amorphous SiO2/HfO2 with an oxide layer of 75% Ac and 25% Nd; ML-DFT (r2SCAN) (remark: a learned potential made the glass; this method failed a lab check; the HfO2 is largely crystalline); threshold shift: -0.595 V
Ho2O3(110) covered by FeP2(001); ML-r2SCAN+rVV10 with HSE06 band edges (remark: 4f levels left out); valence offset (film less substrate): 2.79 eV
CsNa2PbBr5 in I4/mcm, No. 140; ML-r2SCAN+rVV10; hole mass: 1.55 m_e
RbMnIn5Te3P4 in I4/mmm, No. 139, (001) surface; ML-r2SCAN+rVV10; surface energy: 0.36 J/m2
LiIn3GaAs3TeS in P2, No. 3; ML-r2SCAN+rVV10; mean lattice thermal conductivity with one isotope of each element at 300 K by the Boltzmann equation in r2SCAN: 7.2 W/(m K)
As0.35Sb0.04Te0.35Se0.26 glass; ML-hybrid DFT (HSE06) (remark: a learned potential made the glass); predicted gap without tail states: 1.59 eV
MnReSbO7 in P-3, No. 147; ML-r2SCAN+U; predicted band gap: 2.37 eV
Ta2Mn8Co11 in P-1, No. 2, (110) surface; ML-DFT (r2SCAN); work function: 4.06 eV